# A fitted model's guesses for real and hypothetical materials (not calculations)

Task: estimate the ML-r²SCAN with HSE06 band edges result for N on O's site in SrCdHf2O6 (Cmcm) (remark: further charges may be stable).
Answer: transition level above valence band (0/-1) 1.8 eV

Q: What does ML-DD-RSH-CAM give for Mn on In's site in InAl4Sb5 (Imm2) (remark: further charges may be stable)?
A: The transition level above valence band (0/-1) is 0.1 eV.

Q: What does ML-DD-RSH-CAM give for H in an interstitial position in gallium niobate (GaNbO₄) (C2/m) (remark: further charges may be stable)?
A: The transition level above valence band (0/-1) is 5.8 eV.

Q: What does ML-hybrid DFT (HSE06) give for Y-site Zr in YSi₃N₅ (P2₁2₁2₁) (remark: further charges may be stable)?
A: The transition level above valence band (0/-1) is 4.2 eV.

Task: estimate the ML-hybrid DFT (HSE06) result for O-site Cl in hexagonal perovskite Ba₃MgSb₂O₉ (remark: further charges may be stable).
Answer: transition level above valence band (0/-1) 3.9 eV

Task: estimate the ML-DD-RSH-CAM result for S-site O in tungsten disulfide (WS₂) (R3m) (remark: further charges may be stable).
Answer: transition level above valence band (0/-1) 1.7 eV

Q: What does ML-DD-RSH-CAM give for N vacancy in Sc3Al9CN13 (P21/c) (remark: further charges may be stable)?
A: The transition level above valence band (0/-1) is 2.7 eV.

Task: estimate the ML-hybrid DFT (HSE06) result for S-site Br in C₉H₁₃CuIN₉S₃ (P1̄) (remark: further charges may be stable).
Answer: transition level above valence band (0/-1) 1.3 eV

Task: estimate the ML-r²SCAN with HSE06 band edges result for Ge on N's site in Ge2(CN2)N2 (Aea2) (remark: further charges may be stable).
Answer: transition level above valence band (0/-1) 2.8 eV

Q: What does ML-hybrid DFT (HSE06) give for a Sb-site vacancy in SbPSe (P2₁/c) (remark: further charges may be stable)?
A: The transition level above valence band (0/-1) is 0.4 eV.

Q: What does ML-DFT (r2SCAN) give for C on N's site in AlN (P63mc) (remark: further charges may be stable)?
A: The transition level above valence band (0/-1) is 1.8 eV.

Q: What does ML-r²SCAN with HSE06 band edges give for N on O's site in LiPrO2 (P21/c) (remark: further charges may be stable; 4f levels left out)?
A: The transition level above valence band (0/-1) is 2.0 eV.

Q: What does ML-r²SCAN with HSE06 band edges give for Al on Zr's site in ZrO2 (P21/c) (remark: further charges may be stable)?
A: The transition level above valence band (0/-1) is 1.0 eV.

Task: estimate the ML-r²SCAN+rVV10 with HSE06 band edges result for C on Sb's site in K6Na3GaSb4 (P63/mmc) (remark: further charges may be stable).
Answer: transition level above valence band (0/-1) 1.2 eV

Q: What does ML-hybrid DFT (HSE06) give for Li on Zn's site in ZnTe (F-43m) (remark: further charges may be stable)?
A: The transition level above valence band (0/-1) is 0.1 eV.

Task: estimate the ML-hybrid DFT (HSE06) result for Te-site Sc in YGeTe₃ (P2₁/c) (remark: further charges may be stable).
Answer: transition level above valence band (0/-1) 0.9 eV

Q: What does ML-DD-RSH-CAM give for Ge-site Al in GeSi₂O₆ (C2/c) (remark: further charges may be stable)?
A: The transition level above valence band (0/-1) is 3.7 eV.

Q: What does ML-hybrid DFT (HSE06) give for Ac-site Hf in Ac₃Bi₂Ga₃O₁₂ (C2) (remark: further charges may be stable)?
A: The transition level above valence band (0/-1) is 3.5 eV.

Q: What does ML-hybrid DFT (HSE06) give for N on Te's site in Zn3TeS2 (Cc) (remark: further charges may be stable)?
A: The transition level above valence band (0/-1) is 0.1 eV.

Q: What does ML-hybrid DFT (HSE06) give for Ca-site Cu in lanthanum calcium oxyborate (Ca₄LaO(BO₃)₃) (Cm) (remark: further charges may be stable)?
A: The transition level above valence band (0/-1) is 3.1 eV.

Task: estimate the ML-r²SCAN with HSE06 band edges result for Zn-site Li in Ba₂ZnSi₂O₇ (C2/c) (remark: further charges may be stable).
Answer: transition level above valence band (0/-1) 1.5 eV

Q: What does ML-r²SCAN with HSE06 band edges give for a Cu-site vacancy in copper gallium diselenide (CuGaSe₂) (I4̄2d) (remark: further charges may be stable)?
A: The transition level above valence band (0/-1) is 0.0 eV.

Task: estimate the ML-hybrid DFT (HSE06) result for Ga-site Mg in gallium nitride (GaN) (P6₃mc) (remark: further charges may be stable).
Answer: transition level above valence band (0/-1) 0.2 eV

Task: estimate the ML-hybrid DFT (HSE06) result for a W-site vacancy in W₂Se₃S (P3m1) (remark: further charges may be stable).
Answer: transition level above valence band (0/-1) 0.6 eV